Approximate values from a learned model for known or invented materials.

Q: What does ML-r2SCAN give for Ba2Mg3In4 (Cmce, no. 64)?
A: The estimated energy band gap is 0.00 eV.